{"compound": "CaAsO2I", "space_group": "P21/m", "system": "(210) surface, from the bulk band edges", "method": "ML-r2SCAN meta-GGA", "valence band maximum below the vacuum level [eV]": 5.9}